Estimated by a model fitted to DFT

formula; symmetry; case; functional; remark; result
diamond; -; scandium at a carbon site beside a nitrogen atom occupying a carbon site; estimated HSE06; shallow levels aren't counted; transition level above valence band (-1/-2) 5.15 eV
monoclinic ZrO2; -; nearest-neighbor pair of a Li atom at an interstitial site and substitutional Mg on the Zr sublattice; surrogate HSE06; shallow levels aren't counted; +1/-1 thermodynamic level (from VBM) 1.08 eV
m-HfO2; -; N_O substitution beside a Cd_Hf substitution; ML-estimated HSE06; shallow levels aren't counted; transition level above valence band (+3/+2) 1.05 eV
hexagonal La2O3; P-3m1; complex of substitutional Sn on the La sublattice and a Mn_i interstitial; surrogate HSE06; shallow levels aren't counted; ε(+4/+3) referenced to the valence band edge 2.08 eV
alpha-quartz GeO2; P3121; single S atom replacing O and Mn at an interstitial site side by side; surrogate HSE06; shallow levels aren't counted; transition level above valence band (+4/+3) 0.37 eV
wurtzite ZnO; -; Ag on Zn's site next to a vacancy of Zn; surrogate HSE06; shallow levels aren't counted; ε(-1/-2) − E_V 1.22 eV
Hf0.5Zr0.5O2 in hafnia's polar orthorhombic form, with Hf and Zr in alternate (001) planes; -; nearest-neighbor pair of an O interstitial and an As atom occupying an O site; ML-predicted HSE06; shallow levels aren't counted; ε(-1/-3) − E_V 3.18 eV
bromellite (BeO); -; single Cd atom replacing Be adjacent to a single Na interstitial; surrogate HSE06; shallow levels aren't counted; (+1/-1) level measured from the valence band maximum 7.34 eV